Properties predicted by machine learning for possibly hypothetical materials (not simulated directly):

crystal	space group	method	estimated band gap [eV]
Cs4KRbAg4Cl7F7	I4/mmm	ML-HSE06 hybrid DFT	0.00